Learned estimates of DFT results for materials that may not exist (not simulated directly).

With ML-r2SCAN meta-GGA, we obtain for cubic SnRh4S8 (No. 216) (T = 300 K) an isochoric heat capacity of 1.85 MJ/(m³ K). With ML-r2SCAN meta-GGA, we obtain for Rb2MoO3(TeO3) (Pnma) (at 300 K) an isochoric heat capacity of 1.88 MJ/(m³ K). Calculations on Cd(IO3)2 (P21) (at 300 K) with ML-r2SCAN meta-GGA yield an isochoric heat capacity of 2.09 MJ/(m³ K). With ML-r2SCAN meta-GGA, we obtain for monoclinic ZnCl2O6 (No. 4) (T = 300 K) an isochoric heat capacity of 2.16 MJ/(m³ K). With ML-r2SCAN meta-GGA, we obtain for monoclinic calcium sodium phosphate (No. 14) (T = 300 K) an isochoric heat capacity of 2.36 MJ/(m³ K). With ML-r2SCAN+U, we obtain for trigonal IrMnZnO6 (No. 163) (T = 300 K) an isochoric heat capacity of 2.94 MJ/(m³ K). With ML-r2SCAN meta-GGA, we obtain for rhombohedral Rb2GaI6O18 (No. 148) (T = 300 K) an isochoric heat capacity of 2.07 MJ/(m³ K). Calculations on rhombohedral BiYPb2O6 (No. 146) (T = 300 K) with ML-r2SCAN meta-GGA yield an isochoric heat capacity of 2.24 MJ/(m³ K).